{"compound": "rhombohedral ordered Ba₀.₇₅Sr₀.₂₅Pd₂", "space_group": "R3m", "method": "ML-DFT (r2SCAN)", "reflectance (633 nm) [%]": 54.3}
{"compound": "orthorhombic HgRbTbTe₃", "space_group": "Cmcm", "system": "temp. 300 K", "method": "ML-r2SCAN+rVV10", "median speed (heat carriers) [km/s]": 1.26}
{"compound": "cubic Cl₆Rb₃Ti", "space_group": "Pn3̄", "method": "ML-r2SCAN+U+rVV10", "density [g/cm³]": 2.79}
{"compound": "monoclinic Al₄Ga₃S₁₈Sc₃Tl₂", "space_group": "C2/c", "method": "ML-DFT (r2SCAN)", "hydrostatic bulk modulus [GPa]": 50}